Estimated by a model fitted to DFT

Formula  Symmetry  System  Method  Remark  Result
2H-WS₂  P6₃/mmc  Sn atom occupying a W lattice site paired with a Zr atom occupying a W lattice site  ML-estimated HSE  shallow levels aren't counted  (-1/0) thermodynamic transition level above the valence band edge 0.1 eV
α-GaN  -  C atom occupying a N lattice site paired with a Re atom occupying a Ga lattice site  surrogate HSE  shallow levels aren't counted  (-1/0) thermodynamic transition level above the valence band edge 3.19 eV
alpha-quartz SiO₂  P3₂21  Li atom occupying a Si lattice site paired with a Sn atom occupying a Si lattice site  surrogate HSE  shallow levels aren't counted  (-2/-1) thermodynamic transition level above the valence band edge 4.17 eV
monoclinic ZrO₂  -  Ga atom occupying a Zr lattice site paired with a Zn atom occupying a Zr lattice site  ML-estimated HSE  shallow levels aren't counted  (-3/-1) thermodynamic transition level above the valence band edge 1.71 eV
zinc-blende Si₀.₅Ge₀.₅  -  P atom occupying a Ge lattice site paired with a Zn atom occupying a Si lattice site, atomically ordered alloy  ML-HSE  shallow levels aren't counted  (-1/0) thermodynamic transition level above the valence band edge 0.07 eV
bixbyite In₂O₃  -  Zr atom occupying an In lattice site paired with the N interstitial  ML-estimated HSE  shallow levels aren't counted  (+2/+3) thermodynamic transition level above the valence band edge 0.82 eV
baddeleyite-type HfO₂  -  Se atom occupying an O lattice site paired with the N interstitial  estimated HSE  shallow levels aren't counted  (+4/+5) thermodynamic transition level above the valence band edge 0.82 eV
wurtzite AlN  P6₃mc  Fe interstitial paired with the Li interstitial  ML-estimated HSE  shallow levels aren't counted  (+2/+3) thermodynamic transition level above the valence band edge 0.7 eV